Learned estimates of DFT results for materials that may not exist

| compound | space group | functional | remark | result |
|---|---|---|---|---|
| GeN$_4$TeZn$_2$ | Pmn2$_1$ | ML-r²SCANh | without LO-TO splitting | highest zone-center phonon frequency 818 cm⁻¹ |
| Pnma Sb2S3(101) on R-3m GaGeTe(0001), fit 2 | - | ML-r²SCAN+rVV10 | this method failed a lab check | work of separation 0.19 J/m² |
| NiO$_{12}$P$_4$ | C2/c | ML-r²SCAN+U | without LO-TO splitting | highest zone-center phonon frequency 1303 cm⁻¹ |
| N$_5$Sc$_3$W | C2/m | ML-DFT-r2SCAN | - | bulk modulus 177 GPa |